Estimates from a network trained on simulations for possibly hypothetical materials

| Compound | Symmetry | Case | Method | Remark | Transition level above valence band (0/-1) [eV] |
|---|---|---|---|---|---|
| SrGa$_2$Ti$_2$O$_8$ | P2$_1$/c | gallium antisite on the strontium site ($\mathrm{Ga_{Sr}}$) | ML-r²SCAN with HSE06 band edges | further charges may be stable | 3.4 |
| CdTe | F-43m | substitutional tin impurity at the tellurium site ($\mathrm{Sn_{Te}}$) | ML-HSE06 hybrid DFT | further charges may be stable | 1.0 |
| Si$_3$ZrO$_8$ | P-1 | interstitial zirconium ($\mathrm{Zr_{i}}$) | ML-HSE06 hybrid DFT | further charges may be stable | 5.8 |
| ordered In$_{0.25}$Al$_{0.75}$P | P-43m | substitutional silver impurity at the indium site ($\mathrm{Ag_{In}}$) | ML-r²SCAN with HSE06 band edges | further charges may be stable | 0.8 |